# Neural-network predictions for materials that may not exist (not simulated directly)

La15Cu16AlO48 [R3] by ML-HSE06 hybrid DFT → predicted energy gap 1.56 eV
AgMg(110) in contact with zinc blende-type BN(110) by ML-r2SCAN+rVV10 with HSE06 band edges → Schottky barrier Φn 2.30 eV
bcc Rh, dilute Mo solute by ML-r2SCAN meta-GGA → heat of solution ΔH_sol from the pure element -1.02 eV
Na2RuO4 [Pnma] by ML-r2SCAN meta-GGA → predicted energy gap 1.14 eV